These calculated values have been blurred a little, so none is exact.

Note on the B_Si–B_Si complex in hafnium orthosilicate (HfSiO4) (I41/amd): pair binding energy (> 0 is attractive) for B_Si[-1] + B_Si[-1] ⇌ (B_Si-B_Si)[-2] with approximate DFT-HSE06 is about 0.16 eV.
For Al on Zr's site next to W on Hf's site in HfZrO4 (Pc, an ordered alloy) (remark: some electrons of Al_Zr–W_Hf(-4) may be the host's own; some electrons of W_Hf(-3) may be the host's own), the approximate PBE0 pair binding energy (> 0 is attractive) for Al_Zr[-1] + W_Hf[-3] ⇌ (Al_Zr-W_Hf)[-4] is 0.23 eV.
According to approximate DFT-HSE06, the pair binding energy (> 0 is attractive) for p-type limit, EF = Ev for the C_Si–C_Si complex in 3C-carborundum equals 0.68 eV.
For S on O's site next to Ti on Hf's site in monoclinic HfO2 (P21/c), approximate DFT-HSE06 gives the pair binding energy (> 0 is attractive) for S_O[+2] + Ti_Hf[0] ⇌ (S_O-Ti_Hf)[+2] as 1.1 eV.
For the pair binding energy (> 0 is attractive) for Sr_Hf[+1] + Y_Hf[-1] ⇌ (Sr_Hf-Y_Hf)[0] of Sr on Hf's site next to Y on Hf's site in HfZrO4 (Pc, an ordered alloy) (remark: the host may rearrange around Sr_Hf(+1)), approximate PBE0 yields about -0.37 eV.
Q: What is the approximate DFT-HSE06 pair binding energy (> 0 is attractive) for Cl_O[+1] + N_O[+3] ⇌ (Cl_O-N_O)[+4] for Cl on O's site next to N on O's site in beta-Ga2O3 (C2/m) (remark: Cl_O–N_O(+4) may not be converged)? A: about -1.6 eV.
With the approximate DFT-HSE06 functional, the pair binding energy (> 0 is attractive) for Lu_Hf[-1] + Vac_O[+1] ⇌ (Lu_Hf-Vac_O)[0] for the Lu_Hf–Vac_O complex in monoclinic hafnium dioxide works out to 0.49 eV.
